Estimated by a model fitted to DFT

[surrogate r2SCAN+rVV10] NaBr(100) (Fm-3m) with a Fe(111) (Im-3m) overlayer (remark: this method failed a lab check: work of separation): W_sep = 0.48 J m⁻²
[surrogate r2SCAN+rVV10] RbLaS2(0001) (R-3m) with a MgB4(100) (Pnma) overlayer: W_sep = 0.43 J m⁻²
[surrogate r2SCAN+rVV10] Ti2Se(010) (Pnnm) with a PtTe(0001) (R-3m) overlayer: W_sep = 1.64 J m⁻²
[surrogate r2SCAN+rVV10] FeP2(101) (Pnnm) with a ZrTe(10-10) (P-6m2) overlayer (remark: this method failed a lab check: work of separation): W_sep = 1.62 J m⁻²
[surrogate r2SCAN+rVV10] PbBr2(001) (Pnma) with an YCo5(10-10) (P6/mmm) overlayer (remark: this method failed a lab check: work of separation): W_sep = 1.18 J m⁻²
[surrogate r2SCAN+rVV10] ZnSiO3(110) (C2/c) with an AgScO2(11-20) (R-3m) overlayer: W_sep = 1.22 J m⁻²
[surrogate r2SCAN+rVV10] Pm(0001) (P6_3/mmc) with a Hf(0001) (P6_3/mmc) overlayer: W_sep = 2.74 J m⁻²
[surrogate r2SCAN+rVV10] Pm-3m RuAl(100) on F-43m CdSe(110) (remark: this method failed a lab check: work of separation): W_sep = 2.51 J m⁻²
[surrogate r2SCAN+rVV10] CuBSe2(103) (I-42d) with a Ti6O(10-10) (P-31c) overlayer (remark: this method failed a lab check: work of separation): W_sep = 3.3 J m⁻²
[surrogate r2SCAN+rVV10] BP(111)B (F-43m) with a GaS(0001) (P6_3/mmc) overlayer: W_sep = 0.24 J m⁻²
[surrogate r2SCAN+rVV10] AlInN2(110) (Pmc2_1) [wurtzite (10-10)] with an AlNbO4(001) (C2/m) overlayer: W_sep = 1.67 J m⁻²
[surrogate r2SCAN+rVV10] Zr5Te4(100) (I4/m) with a Ti2GaN(0001) (P6_3/mmc) overlayer: W_sep = 2.02 J m⁻²